ZrOs/SiGe(001) stack by ML-r²SCAN with HSE06 band edges (remark: this method failed a lab check) → φ_Bn 0.44 eV
orthorhombic In3 Pt15 Si5 Sr9 (Imm2), (130) slab by ML-GGA-PBEsol → vacuum work function 3.31 eV
TiHgAl2As4 (I-4) by ML-r²SCAN → shear modulus G 28.0 GPa
rhombohedral In2 Mg1 S4 (R-3m) by ML-r²SCAN+rVV10 → hole effective mass 2.56 m_e
tetragonal Sn1 V1 Y1 (P4/nmm) by ML-r²SCAN → estimated band gap 0.00 eV
tetragonal Cu2 Na1 Se2 (P-421m), (111) slab by ML-r²SCAN → surface energy 0.34 J/m^2
amorphous cobalt-silicon-phosphorus (47 at.% Co, 27 at.% Si and 26 at.% P) by ML-r²SCAN (remark: a learned potential made the glass) → formation energy E_f -0.26 eV atom⁻¹
rhombohedral Na3 O12 U4 (R-3m) by ML-r²SCAN+U → estimated band gap 1.39 eV
amorphous Sc/Y-doped SiO2 (15 cation % Sc and 7 cation % Y) by an ML model of a learned potential → mass density (ρ) 2.55 g/cm³
amorphous As39Ta31Y30 oxide by ML-r²SCAN (remark: a learned potential made the glass) → estimated E_g including tail states 3.76 eV
crystalline HfW/ZrO2 by ML-r²SCAN (remark: a learned potential made the glass; this method failed a lab check) → eWF 3.62 eV
monoclinic C13H14ClNO2S2 (P21), point defect P_O by ML-r²SCAN with HSE06 band edges (remark: further charges may be stable) → (0/1−) level relative to the valence band maximum 2.77 eV